MgCdSF6 in P2/c, V(F) defect / ML-HSE06 (remark: further charges may be stable) / transition level above valence band (+1/0): 2.6 eV
ScZnCr3P5O20 in I-4 / ML-r2SCAN / shear modulus: 66 GPa
Nb6WAl in Amm2 / ML-r2SCAN / shear modulus: 55 GPa
ZrAl2Ge (zirconium aluminum germanide) in P4/mmm / ML-r2SCAN / shear modulus: 54 GPa
AlAs–Si1−xGex (x = 0.875) heterointerface on GaAs(001) / ML-HSE06 + spin-orbit coupling (remark: this method failed a lab check) / hole barrier from the first layer into the second: -1.1 eV
CeFe2VS8 (cerium iron vanadium sulfide) in C2/m / ML-r²SCAN+U / energy of formation: -0.8 eV/atom
Ca-Zr-Al-Ag compound Ca3Zr3Al4Ag2 in P-3m1 / ML-r2SCAN / energy of formation: -0.3 eV/atom
Cd2SnAs2I2 in P-4m2 / ML-r²SCAN+rVV10 / shear modulus: 12 GPa
amorphous Te-Ge-Sb (29 at.% Ge and 22 at.% Sb, balance Te) / an ML model of a learned potential / density: 5.8 g/cm³
amorphous Te-Y-As (26 at.% Y and 13 at.% As, balance Te) / ML-r²SCAN+rVV10 (remark: a learned potential made the glass) / formation energy: -0.7 eV/atom
HfSiO4 with a Hf3Fe overlayer / ML-r2SCAN (remark: a learned potential made the glass) / unrelaxed work of separation: 2.8 J/m²
LuRuO4 (lutetium ruthenium oxide) in P21/c / ML-HSE06 / predicted band gap: 2.0 eV